{"formula": "ordered Ba₀.₂Sr₀.₈S", "sg": "Immm", "case": "temperature: 300", "xc": "ML-r2SCAN+rVV10", "mean lattice thermal conductivity with one isotope of each element at 300 K by the Boltzmann equation in r2SCAN [W/(m K)]": 6.8}